Surrogate-model predictions

cubic TiIr3 (111) on a trigonal Ge2As2Te5 (0001) substrate | surrogate r²SCAN+rVV10 (remark: this method failed a lab check: work of separation) | work of separation: 1.95 J m-2
tetragonal Zr3GeO8 (001) on a cubic YN (100) substrate | surrogate r²SCAN+rVV10 | work of separation: 1.6 J m-2
bcc Li (100) on an antiperovskite Ti3AlN (111) substrate | surrogate r²SCAN+rVV10 | work of separation: 1.94 J m-2
cubic Ir (110) on a trigonal Co2AlSi2 (0001) substrate | surrogate r²SCAN+rVV10 | work of separation: 4.96 J m-2
hexagonal BaAgSb (10-10) on a trigonal Ac2O3 (01-11) substrate | surrogate r²SCAN+rVV10 | work of separation: 0.38 J m-2
rhombohedral MoB2 (10-11) on a cubic NiAl (111) substrate | surrogate r²SCAN+rVV10 | work of separation: 4.44 J m-2
rhombohedral KYS2 (10-14) on a tetragonal BaTiO3 (110) substrate | surrogate r²SCAN+rVV10 | work of separation: 1.12 J m-2
antifluorite Rh2P (110) on a fcc Rh (110) substrate | surrogate r²SCAN+rVV10 | work of separation: 4.19 J m-2
Ca (111) bonded to Ti2N (111) | surrogate r²SCAN+rVV10 (remark: this method has passed no lab check, and failed one on pairs that react) | work of separation: 1.66 J m-2
orthorhombic PtF4 (110) on a fluorite CaF2 (111) substrate | surrogate r²SCAN+rVV10 | work of separation: 0.78 J m-2
Fd-3m Bi2Ru2O7(100) on Fm-3m Cu(100) | surrogate r²SCAN+rVV10 | work of separation: 1.67 J m-2
monoclinic Ni3Sn4 (001) on a L12 Ni3Si (111) substrate | surrogate r²SCAN+rVV10 | work of separation: 2.9 J m-2